compound	functional	remark	mean bond length [Å]
amorphous aluminum yttrium zirconium niobium oxide (Y/(Al+Y+Zr+Nb) = 0.31, Zr/(Al+Y+Zr+Nb) = 0.23, Nb/(Al+Y+Zr+Nb) = 0.1)	ML-r²SCAN+rVV10	a learned potential made the glass	2.093
amorphous Ge49Si9Sn8S34	ML-r²SCAN+rVV10	a learned potential made the glass	2.427
amorphous Bi40Zn34Sn15Si11 oxide	ML-r²SCAN+rVV10	a learned potential made the glass	2.097
amorphous Nb23In23Te54	ML-r²SCAN+rVV10	a learned potential made the glass	2.826
amorphous Al52Hf32Si16 oxynitride with 66% N	ML-r²SCAN+rVV10	a learned potential made the glass	1.957
amorphous phosphorus yttrium niobium oxide (Y/(P+Y+Nb) = 0.34, Nb/(P+Y+Nb) = 0.16)	ML-r²SCAN+rVV10	a learned potential made the glass	1.975
amorphous Ge23Sb15Se62	ML-r²SCAN+rVV10	a learned potential made the glass	2.474
a-Te-Ga-Ge (19 at.% Ga and 15 at.% Ge, balance Te)	ML-r²SCAN+rVV10	a learned potential made the glass	2.677
amorphous Sb16Si10Se74	ML-r²SCAN+rVV10	a learned potential made the glass	2.461
a-Te-Si-Ge (19 at.% Si and 15 at.% Ge, balance Te)	ML-r²SCAN+rVV10	a learned potential made the glass	2.596
a-Se-Ge-Te-S (37 at.% Ge, 16 at.% Te and 5 at.% S, balance Se)	ML-r²SCAN+rVV10	a learned potential made the glass	2.449
a-Sb-Se-S (24 at.% Se and 18 at.% S, balance Sb)	ML-r²SCAN+rVV10	a learned potential made the glass	2.702